Estimates, from a fitted model

compound | ML-estimated nanoindentation hardness [GPa]
ErFe2Ni2 | 3.45
Er2Pb2Se7 | 1.56
Zr0.4Ta0.6B2 | 22.6
TbNb2B2 | 10.0
Sn0.92Pb0.08Se | 0.66
NiPIr | 5.1
Ti0.97V0.03C | 30.8
Ho6Lu2Tl3C7 | 4.38
CeBAg3 | 3.02
W85Ge15 | 10.3
Cd2Si | 3.05
Ta3Pd2 (space group P4/mbm) | 3.93
BaNi13 (space group Fm-3c) | 3.65
CeO1.9N0.1 | 7.5
FeCo1.6GeCr0.4 | 6.1
Tl3AsO3 | 1.04